Surrogate-model predictions for possibly hypothetical materials (not calculations):

amorphous Co44Hf38Al18 oxynitride with 17% N | ML-DFT (r2SCAN) (remark: a learned potential made the glass) | zero-frequency dielectric constant 16
LaYMg<sub>2</sub>P<sub>2</sub>O<sub>2</sub> (P-1, No. 2), P-site vacancy | ML-hybrid DFT (HSE06) (remark: further charges may be stable) | E(+/0) - E<sub>VBM</sub> 2.0 eV
Y<sub>2</sub>NiTiO<sub>6</sub> (P2<sub>1</sub>/c, No. 14) | ML-r²SCAN+U | formation enthalpy -3.3 eV atom⁻¹
Mg<sub>2</sub>Nb<sub>2</sub>Sn<sub>2</sub>O<sub>11</sub> (C2/m, No. 12), (201) surface | an ML model of the study of adsorption in HSE06 (starting from r²SCAN's structures) | H adsorption energy (HSE06) -0.2 eV
amorphous SiO<sub>2</sub>/HfO<sub>2</sub> gate stack with 10.9×10¹⁴ cations/cm² in its BeO_x dipole layer | ML-DFT (r2SCAN) (remark: a learned potential made the glass; this method failed a lab check; the HfO2 is largely crystalline) | shift in threshold voltage 0.05 V
BiS2 (Pnma), (201) surface, from the bulk band edges | ML-hybrid DFT (HSE06) | E<sub>vac</sub> − E<sub>VBM</sub> 5.6 eV
Hf<sub>3</sub>WZn<sub>2</sub> (P-3m1, No. 164), (10-12) surface | ML-DFT (r2SCAN) | vacuum work function 4.3 eV
glassy Si<sub>15</sub>As<sub>10</sub>Sb<sub>16</sub>S<sub>59</sub> | ML-hybrid DFT (HSE06) (remark: a learned potential made the glass) | estimated gap without tail states 2.8 eV
amorphous SiO<sub>2</sub>/HfO<sub>2</sub> with a mixed-oxide dipole layer (50% Ga, 50% Sr, 10.9×10¹⁴ cations/cm²) | ML-DFT (r2SCAN) (remark: a learned potential made the glass; this method failed a lab check; the HfO2 is largely crystalline) | shift in threshold voltage -0.62 V
wakefieldite (YVO<sub>4</sub>), neutral O-site vacancy, in the oxygen-rich limit | ML-DFT (r2SCAN) | defect formation enthalpy ΔH<sub>f</sub> 5.8 eV
CaLa<sub>2</sub>YPt (P4/mmm, No. 123) | ML-DFT (r2SCAN) | estimated band-gap energy 0.0 eV
interface between Ni(111) and YTaO<sub>4</sub>(−111) | ML-r²SCAN+rVV10 with HSE06 band edges | Φ<sub>Bn</sub> 1.9 eV
amorphous Si87Mg13 oxide | ML-DFT (r2SCAN) (remark: a learned potential made the glass) | ΔE<sub>form</sub> -2.9 eV atom⁻¹
Ca3SiO (Pnma), at 300 K | ML-r²SCAN+rVV10 | κ<sub>L</sub> (isotopically pure) 4 W/m·K
CoPtN (P4/mmm, No. 123) | ML-DFT (r2SCAN) | B<sub>0</sub> 235 GPa
Ca<sub>5</sub>Si<sub>2</sub>N<sub>6</sub> (C2/m, No. 12), Mo substitutional on N | ML-r²SCAN with HSE06 band edges (remark: further charges may be stable) | E(+/0) - E<sub>VBM</sub> 1.8 eV